# ML estimates

[ML-HSE06 + spin-orbit coupling] ZnSe/In0.0625Al0.8125Ga0.125As heterojunction on a (001) AlP substrate (remark: this method failed a lab check): ΔEv (first layer relative to the second layer) = -0.59 eV
[ML-HSE06 + spin-orbit coupling] Hg0.25Cd0.75Se/Cd0.75Mg0.25Se0.9375Te0.0625 heterojunction on a (001) ZnTe substrate (remark: this method failed a lab check): ΔEv (first layer relative to the second layer) = 0.20 eV
[ML-HSE06 + spin-orbit coupling] GaSb/InAs0.375P0.625 heterojunction on a (001) GaAs substrate (remark: this method failed a lab check): ΔEv (first layer relative to the second layer) = 1.13 eV
[ML-HSE06 + spin-orbit coupling] In0.875Ga0.125As/Zn0.5Mg0.5Se0.125Te0.875 on InAs(001) (remark: this method failed a lab check): ΔEv (first layer relative to the second layer) = 0.47 eV
[ML-HSE06 + spin-orbit coupling] InAs0.125P0.875/In0.5625Al0.4375P0.625Sb0.375 heterojunction on a (001) InAs substrate (remark: this method failed a lab check): ΔEv (first layer relative to the second layer) = -0.29 eV
[ML-HSE06 + spin-orbit coupling] InP/AlAs0.375Sb0.625 on InP(110) (remark: this method failed a lab check): ΔEv (first layer relative to the second layer) = -0.61 eV
[ML-HSE06 + spin-orbit coupling] In0.5Ga0.5As/In0.4375Ga0.5625As on InP(001) (remark: this method failed a lab check): ΔEv (first layer relative to the second layer) = -0.02 eV
[ML-HSE06 + spin-orbit coupling] Si0.6875Ge0.25Sn0.0625/Si0.75Ge0.25 heterojunction on a (110) GaAs substrate (remark: this method failed a lab check): ΔEv (first layer relative to the second layer) = 0.08 eV
[ML-HSE06 + spin-orbit coupling] InAs0.5625P0.4375/In0.9375Ga0.0625As0.25P0.75 on InP(001) (remark: this method failed a lab check): ΔEv (first layer relative to the second layer) = 0.21 eV
[ML-HSE06 + spin-orbit coupling] In0.3125Ga0.6875As0.375Sb0.625/In0.3125Ga0.6875As0.9375P0.0625 heterojunction on a (001) Al0.8125Ga0.1875Sb substrate (remark: this method failed a lab check): ΔEv (first layer relative to the second layer) = 0.17 eV
[ML-HSE06 + spin-orbit coupling] In0.3125Ga0.6875As0.8125Sb0.1875/Zn0.5625Cd0.3125Mg0.125S0.625Se0.375 heterojunction on a (001) InP substrate (remark: this method failed a lab check): ΔEv (first layer relative to the second layer) = 1.34 eV
[ML-HSE06 + spin-orbit coupling] Al0.9375Ga0.0625As/In0.125Al0.625Ga0.25P heterojunction on a (001) AlP substrate (remark: this method failed a lab check): ΔEv (first layer relative to the second layer) = 0.47 eV
[ML-HSE06 + spin-orbit coupling] Al0.1875Ga0.8125N/In0.25Al0.75N on GaN(0001) (remark: this method failed a lab check): ΔEv (first layer relative to the second layer) = 0.02 eV
[ML-HSE06 + spin-orbit coupling] In0.625Ga0.375Sb/In0.75Al0.25As heterojunction on a (001) InSb substrate (remark: this method failed a lab check): ΔEv (first layer relative to the second layer) = 0.29 eV
[ML-HSE06 + spin-orbit coupling] In0.6875Al0.3125As/InSb heterojunction on a (001) InAs substrate (remark: this method failed a lab check): ΔEv (first layer relative to the second layer) = -1.00 eV
[ML-HSE06 + spin-orbit coupling] ZnO/Al0.75Ga0.25N heterojunction on a (10−10) GaN substrate (remark: this method failed a lab check): ΔEv (first layer relative to the second layer) = 0.50 eV
[ML-HSE06 + spin-orbit coupling] Hg0.6875Cd0.3125Te/Zn0.375Mg0.625Te on CdS0.5Te0.5(001) (remark: this method failed a lab check): ΔEv (first layer relative to the second layer) = 0.88 eV
[ML-HSE06 + spin-orbit coupling] Ge/Si0.875Ge0.125 on GaAs(001) (remark: this method failed a lab check): ΔEv (first layer relative to the second layer) = 0.54 eV
[ML-HSE06 + spin-orbit coupling] AlAs0.8125Sb0.1875/ZnS0.6875Te0.3125 heterojunction on a (001) GaAs substrate (remark: this method failed a lab check): ΔEv (first layer relative to the second layer) = 0.51 eV
[ML-HSE06 + spin-orbit coupling] In0.875Ga0.125As/In0.8125Al0.1875As0.0625P0.9375 heterojunction on a (001) InP substrate (remark: this method failed a lab check): ΔEv (first layer relative to the second layer) = 0.57 eV
[ML-HSE06 + spin-orbit coupling] Al0.1875Ga0.8125P0.5Sb0.5/Si0.78125Ge0.21875 heterojunction on a (110) Si0.8125Ge0.1875 substrate (remark: this method failed a lab check): ΔEv (first layer relative to the second layer) = 0.58 eV
[ML-HSE06 + spin-orbit coupling] In0.375Ga0.625As0.8125P0.1875/In0.25Al0.125Ga0.625As0.125Sb0.875 heterojunction on a (001) Si0.375Ge0.625 substrate (remark: this method failed a lab check): ΔEv (first layer relative to the second layer) = -1.02 eV
[ML-HSE06 + spin-orbit coupling] In0.75Ga0.25As0.875P0.125/InP heterojunction on a (001) GaAs substrate (remark: this method failed a lab check): ΔEv (first layer relative to the second layer) = 0.50 eV
[ML-HSE06 + spin-orbit coupling] Ge0.875Sn0.125/Hg0.0625Zn0.9375Se on Ge0.96875Sn0.03125(001) (remark: this method failed a lab check): ΔEv (first layer relative to the second layer) = 1.53 eV
[ML-HSE06 + spin-orbit coupling] Zn0.25Mg0.75Se/Al0.5Ga0.5As0.375Sb0.625 on Zn0.625Cd0.375Se(001) (remark: this method failed a lab check): ΔEv (first layer relative to the second layer) = -2.05 eV
[ML-HSE06 + spin-orbit coupling] In0.5625Ga0.4375P/In0.1875Al0.6875Ga0.125P on GaP(110) (remark: this method failed a lab check): ΔEv (first layer relative to the second layer) = 0.58 eV
[ML-HSE06 + spin-orbit coupling] In0.75Al0.25As/InAs0.625P0.375 heterojunction on a (001) InAs substrate (remark: this method failed a lab check): ΔEv (first layer relative to the second layer) = 0.04 eV
[ML-HSE06 + spin-orbit coupling] In0.5Al0.5P/Zn0.375Cd0.625S heterojunction on a (001) InP substrate (remark: this method failed a lab check): ΔEv (first layer relative to the second layer) = 0.71 eV
[ML-HSE06 + spin-orbit coupling] GaP/In0.0625Ga0.9375As heterojunction on a (001) GaAs substrate (remark: this method failed a lab check): ΔEv (first layer relative to the second layer) = -0.31 eV
[ML-HSE06 + spin-orbit coupling] In0.8125Ga0.1875As0.3125P0.6875/In0.8125Ga0.1875As0.5P0.5 heterojunction on a (110) InP substrate (remark: this method failed a lab check): ΔEv (first layer relative to the second layer) = -0.09 eV
[ML-HSE06 + spin-orbit coupling] In0.75Al0.25P/Hg0.125Zn0.5625Cd0.1875Mg0.125Se heterojunction on a (001) Zn0.75Cd0.25Se substrate (remark: this method failed a lab check): ΔEv (first layer relative to the second layer) = 0.22 eV
[ML-HSE06 + spin-orbit coupling] In0.25Al0.75P/MgS on AlP(001) (remark: this method failed a lab check): ΔEv (first layer relative to the second layer) = 1.83 eV